Surrogate-model predictions

We ran ML-estimated r2SCAN+rVV10 on a NdPt$_{2}$(110)/gadolinium orthogallate (100) junction (remark: this method failed a lab check: work of separation) and found that its work of separation is 2.1 J/m².
When a tin niobate (001)/zinc metagermanate (0001) junction is calculated with ML-estimated r2SCAN+rVV10, the work of separation is 0.8 J/m².
We ran ML-estimated r2SCAN+rVV10 on a nickel monoboride (111)/tin dioxide (100) junction (remark: this method failed a lab check: work of separation) and found that its work of separation is 1.5 J/m².
We ran ML-estimated r2SCAN+rVV10 on a LaPd$_{3}$(110)/copper dialuminide (110) junction and found that its work of separation is 3.6 J/m².
When the zinc oxide (11−20) (wurtzite type)/copper(001) interface is calculated with ML-estimated r2SCAN+rVV10 (remark: this method failed a lab check: a work of adhesion's change between two substrates), the work of separation is 1.5 J/m².
When a dirhodium phosphide (111)/sodium chloride (110) junction is calculated with ML-estimated r2SCAN+rVV10 (remark: this method failed a lab check: work of separation), the work of separation is 0.6 J/m².
We ran ML-estimated r2SCAN+rVV10 on a Te$_{3}$SeO$_{8}$(001)/RbDyS$_{2}$(10-11) junction and found that its work of separation is 0.4 J/m².
When a strontium manganite (110)/calcium titanate (001) junction is calculated with ML-estimated r2SCAN+rVV10, the work of separation is 2.7 J/m².